Rough figures, taken from calculations and perturbed at random

{"compound": "2H-AlN", "system": "Ge dopant on an Al site neighboring a vacant N site (Ge_Al–Va_N)", "method": "approximate HSE06 hybrid DFT", "transition level above valence band (+2/+1) [eV]": 3.18}
{"compound": "diamond cubic Si", "space_group": "Fd-3m", "system": "substitutional N dopant neighboring a substitutional Se dopant (N_Si–Se_Si)", "method": "approximate HSE06 hybrid DFT", "transition level above valence band (+1/0) [eV]": 1.09}
{"compound": "zinc-blende BN", "system": "vacant N site neighboring H at an interstitial site (Va_N–H_i)", "method": "approximate HSE06 hybrid DFT", "remark": "v_N–H_i can rearrange into a lower defect", "transition level above valence band (+1/0) [eV]": 3.77}
{"compound": "HfZrO4", "space_group": "Pc", "system": "Al dopant on a Hf site neighboring a Ta dopant on a Hf site (Al_Hf–Ta_Hf), an ordered alloy", "method": "approximate HSE06 hybrid DFT", "transition level above valence band (0/-1) [eV]": 5.1}
{"compound": "sapphire (Al2O3)", "system": "C dopant on an O site neighboring an Y dopant on an Al site (C_O–Y_Al)", "method": "approximate HSE06 hybrid DFT", "remark": "the host may rearrange around C_O–Y_Al(+2)", "transition level above valence band (+3/+2) [eV]": 3.09}
{"compound": "HfO2", "space_group": "Pca21", "system": "Sc on Hf's site next to Si on Hf's site", "method": "approximate HSE06 hybrid DFT", "remark": "the host may rearrange around Sc_Hf–Si_Hf(+1); the host may rearrange around Sc_Hf–Si_Hf(+2)", "transition level above valence band (+2/+1) [eV]": -0.1}